Zn2Li3SbO6 (space group C2/m, No. 12), vacancy on the Sb sublattice (V_Sb), in the growth regime where the defect forms most readily
functional: ML-r²SCAN with HSE06 band edges
remark: further charges may be stable
E_f(q = +1, EF = E_VBM): 5.35 eV

ordered Mg0.25Cd0.75Te (space group I-42m, No. 121), substitutional Sn impurity at the Cd site (Sn_Cd), in the growth regime where the defect forms most readily
functional: ML-r²SCAN+rVV10 with HSE06 band edges
remark: further charges may be stable
E_f(q = +1, EF = E_VBM): 0.16 eV

barium triselenide (space group P-421m, No. 113), substitutional F impurity at the Se site (F_Se), in the growth regime where the defect forms most readily
functional: ML-r²SCAN+rVV10 with HSE06 band edges
remark: further charges may be stable
E_f(q = +1, EF = E_VBM): 1.14 eV

SrClF (space group P4/nmm), Y on Sr's site, in the growth that favours it most
functional: ML-r²SCAN with HSE06 band edges
remark: further charges may be stable
E_f(q = +1, EF = E_VBM): -5.30 eV